## RbKS (Pnma)
ML-r²SCAN+rVV10 results
me*: 0.33 mₑ

## CsCo(SO4)2 (P-1), neutral O vacancy, O-rich
ML-r²SCAN+U results
ΔEf: 1.37 eV

## SrAl4 (I4/mmm), V(Al)^{0}, Al-rich
ML-r2SCAN meta-GGA results
ΔEf: 0.91 eV

## interface between RhSb and Si(110), with Sc segregation
ML-r²SCAN with HSE06 band edges results
remark: this method failed a lab check
ΦBn: 0.50 eV

## In3MgO6 (P-1)
ML-r²SCAN+U results
shear modulus of elasticity: 52 GPa

## Ga0.5625In0.4375As–Hg0.5Zn0.5S0.5Se0.5 heterointerface grown on GaAs(001)
ML-HSE06 with spin–orbit coupling results
remark: this method failed a lab check
ΔEc (second layer relative to the first layer): -0.41 eV

## Ge7SiO16 (Cmmm), O(i), in the growth that favours it most
ML-r²SCAN with HSE06 band edges results
remark: further charges may be stable
formation energy ΔEf with the Fermi level at the center of the bandgap: 4.81 eV

## Ga(SO4)F (C2/c)
ML-HSE06 hybrid DFT results
high-frequency dielectric constant: 2.57

## KNaReH9 (I-4)
ML-r2SCAN meta-GGA results
me*: 1.86 mₑ

## Hg2Te(1 1 4) surface (P-4m2)
ML-r²SCAN+rVV10 results
surface energy: 0.29 J/m2

## ZrSiS (P4/mmm)
ML-r2SCAN meta-GGA results
shear modulus of elasticity: 95 GPa

## P0.71Hf0.17W0.12Ox glass
ML-r²SCAN with HSE06's shift results
remark: a learned potential made the glass; this method failed a lab check
estimated E_Tauc: 4.56 eV